{"formula": "amorphous Si59Sc41 oxynitride with 39% N", "xc": "an ML model of a learned potential", "mass density [g/cc]": 3.15}
{"formula": "melt-quenched amorphous SiSrON (25.4 at.% Si, 13.7 at.% Sr, 54.3 at.% O and 6.7 at.% N)", "xc": "an ML model of a learned potential", "mass density [g/cc]": 3.23}